Machine-learning estimates, not calculations

## CdTe, Sb interstitial in the +3 charge state, zinc-blende
estimated HSE06 results
kinetic barrier to long-range diffusion: 1.05 eV

## Y3Al5O12, Ga interstitial in the +1 charge state, garnet
surrogate HSE06 results
hopping barrier for long-range diffusion: 0.71 eV

## Al2O3, interstitially diffusing Pd [+3], corundum
surrogate r2SCAN results
hopping barrier for long-range diffusion: 3.29 eV

## NiSi in Pnma, Fe_Ni-V_Ni pair, orthorhombic
estimated r2SCAN results
long-range migration barrier: 2.53 eV

## SiGe in F-43m, O migration by the interstitial mechanism, ordered zinc-blende, charge -2
surrogate HSE06 results
activation energy for migration: 1.85 eV

## silicon, Cl_i(-1)
surrogate HSE06 results
migration energy: 1.19 eV

## BeO, In interstitial [+3], wurtzite
ML-estimated r2SCAN results
energy barrier for diffusion (excluding formation): 1.71 eV

## litharge-type SnO, interstitially diffusing Ge, q = +2
ML-estimated r2SCAN results
migration barrier: 0.88 eV

## zinc-blende ZnTe, Hf substituting Zn and migrating via a Zn vacancy, q = -2
ML-r2SCAN results
activation energy for migration: 1.49 eV

## BN, mobile interstitial Cr in charge state 0, hexagonal
ML-r2SCAN results
migration barrier: 0.22 eV

## GeO2 in P42/mnm, mobile interstitial N in charge state +3, rutile
surrogate r2SCAN results
migration barrier: 1.19 eV

## 3C-SiC, Ta_Si with a neighbouring V_Si, q = +1
surrogate r2SCAN results
migration barrier: 5.71 eV

## tetragonal SrTiO3, Al_int [+3]
ML-r2SCAN results
migration barrier: 0.82 eV

## TiSi2 in Fddd, tantalum migration by the vacancy mechanism, C54, on Si's site, paired with a vacancy of Si
ML-predicted r2SCAN results
energy barrier for diffusion (excluding formation): 1.66 eV

## MoS2 in P63/mmc, O migration by the interstitial mechanism, bulk 2H, charge 0
ML-estimated r2SCAN results
hopping barrier for long-range diffusion: 1.5 eV

## MgO in Fm-3m, Na migration by the interstitial mechanism, rock-salt, charge +1
ML-estimated r2SCAN results
migration energy: 1.03 eV

## BAs in F-43m, interstitial Si atoms [+2], zinc-blende
estimated r2SCAN results
diffusion barrier: 1.57 eV

## orthorhombic YF3, Bi interstitial, q = +3
estimated HSE06 results
hopping barrier for long-range diffusion: 1.64 eV

## HfO2 in Pca21, interstitial N diffusion, polar orthorhombic, charge -1
ML-estimated HSE06 results
diffusion barrier: 1.05 eV

## Ga2O3 in C2/m, Na_Ga with a neighbouring V_Ga with charge -5, β-phase
surrogate HSE06 results
migration barrier: 1.94 eV

## TiO2 in I41/amd, -1 state of F_int, anatase
ML-estimated r2SCAN results
kinetic barrier to long-range diffusion: 0.58 eV

## Ge in Fd-3m, Si_i [0], diamond-cubic
ML-predicted HSE06 results
migration barrier: 0.55 eV

## fluorite-type NiSi2, vacancy-assisted H on Si sites (with V_Si)
ML-predicted r2SCAN results
migration enthalpy: 1.27 eV

## ZnS, Ga(i) in charge state +1, zinc-blende
ML-estimated r2SCAN results
migration barrier: 0.97 eV